Output of a DFT surrogate for real and hypothetical materials (not calculations)

| crystal | space group | case | method | remark | result |
|---|---|---|---|---|---|
| ZrPd14Se7Br16 | No. 91 | - | ML-r2SCAN+rVV10 | - | predicted bandgap energy 0.7 eV |
| strontium tin selenide (Sr3SnSe4) | No. 123 | - | ML-r2SCAN+rVV10 | without LO-TO splitting | highest-frequency Γ mode without LO–TO splitting 168 cm-1 |
| Ni2Pd5Cu4Au intermetallic | No. 123 | - | ML-r2SCAN meta-GGA | - | formation energy from the elements -0.1 eV atom⁻¹ |
| 1L-BiOI supported on Au (111) | - | - | ML-r2SCAN+rVV10 | - | unrelaxed work of separation W_sep 0.4 J m-2 |
| LaRh4Zn2 intermetallic | No. 62 | (010) surface | ML-r2SCAN meta-GGA | - | vacuum work function 3.9 eV |
| Ca2MgBr6 | P-31m | - | ML-r2SCAN+U+rVV10 | - | electron effective mass m* 0.5 m_0 |
| SrSbO2Cl | No. 63 | - | ML-r2SCAN+rVV10 | - | formation energy from the elements -2.4 eV atom⁻¹ |
| strontium magnesium zirconium chloride (Sr2MgZr3Cl18) | No. 8 | - | ML-r2SCAN+rVV10 | - | predicted bandgap energy 3.7 eV |
| a-Si0.57Ta0.43O1.61N0.4 | - | - | an ML model of a learned potential | - | ρ 4.6 g/cm3 |
| K2In5As4P4 | Cmc21 | - | ML-r2SCAN+rVV10 | - | average lattice thermal conductivity κL at 300 K without isotope scattering (Boltzmann transport equation, r2SCAN) 1.3 W/(m·K) |
| CoGa (110) [Pm-3m] on an Y3TaO7 (110) [C2221] substrate | - | - | ML-r2SCAN+rVV10 with HSE06 band edges | this method failed a lab check | Schottky barrier Φn 1.6 eV |
| indium oxide (In3O4) | No. 14 | - | ML-r2SCAN meta-GGA | - | G-modulus 51 GPa |
| TiSi2 (111) [Fddd]/Zn3P2 (101) [P42/nmc] | - | - | ML-r2SCAN+rVV10 | this method failed a lab check | ideal work of separation (W_sep) 1.2 J m-2 |
| MgAl3GeP5 | No. 20 | - | ML-r2SCAN meta-GGA | - | ion-clamped dielectric constant (r²SCAN) 7.9 |
| NdCu4Ag intermetallic | No. 216 | (100) surface | ML-r2SCAN+rVV10 | - | vacuum work function 4.1 eV |
| rubidium holmium cadmium sulfide (RbHoCdS3) | No. 63 | Ga atom occupying a Ho lattice site, growth conditions most conducive to defect formation | ML-r2SCAN+rVV10 with HSE06 band edges | further charges may be stable | defect formation energy at mid-gap 0.9 eV |
| platinum gold oxide (PtAu2O5) | No. 2 | at a temperature of 300 K | ML-r2SCAN meta-GGA | - | lattice thermal conductivity without isotope scattering 20 W/(m·K) |
| TiRe on Ge(001) | - | - | ML-r2SCAN meta-GGA | - | γ_int 0.5 J m-2 |
| CaGeSi4 | No. 164 | - | ML-r2SCAN meta-GGA | - | predicted bandgap energy 0.0 eV |
| YSr4Pd5 intermetallic | No. 123 | - | ML-r2SCAN meta-GGA | - | plasma energy ħω_p (r2SCAN) 3.9 eV |
| YGa4ZnAl2 | R-3m | - | ML-r2SCAN meta-GGA | - | G-modulus 27 GPa |
| a-Si0.54B0.46O0.85N0.61 | - | - | ML-r2SCAN meta-GGA | a learned potential made the glass | static relative permittivity 4.8 |
| a-Hf0.71Zr0.21Y0.08O0.84N0.75 | - | - | ML-r2SCAN+rVV10 | a learned potential made the glass | E 156 GPa |
| Ge3IrN | No. 74 | (121) surface | an ML model of the study of adsorption in HSE06 (starting from r2SCAN's structures) | - | energy of hydrogen adsorption with the Heyd–Scuseria–Ernzerhof (HSE06) functional -0.7 eV |
| Lu92La8 metallic glass | - | - | ML-r2SCAN+rVV10 | a learned potential made the glass | E 47 GPa |
| MnIn2AlSe6 | Pmmn | - | ML-r2SCAN+rVV10 | - | predicted bandgap energy 0.0 eV |
| calcium indium oxide (Ca2In2O5) | No. 46 | neutral O monovacancy, O-rich chemical potentials | ML-r2SCAN meta-GGA | - | formation energy 3.5 eV |
| lithium bismuth sulfide (LiBi3S5) | No. 2 | (103) surface, from the bulk band edges | ML-HSE06 hybrid DFT | - | ionization potential 5.5 eV |
| a-Se70Te17As13 | - | - | ML-r2SCAN meta-GGA | a learned potential made the glass | static relative permittivity 14 |
| amorphous Al46Ca39Si15 oxide | - | - | ML-r2SCAN+rVV10 | a learned potential made the glass | formation energy per atom (E_form) -3.3 eV atom⁻¹ |
| KMnF3 | Pm-3m | - | ML-r2SCAN+U and HSE06 | - | clamped-ion dielectric permittivity ε(∞) 2.1 |
| stack of two SnH monolayers | - | - | ML-r2SCAN+rVV10 | this method failed a lab check | work of adhesion (Wad) 0.28 J m-2 |